{"compound": "TiB contact on InGaAs₂(110)", "method": "ML-r²SCAN", "interfacial energy γ [J/m²]": 1.20}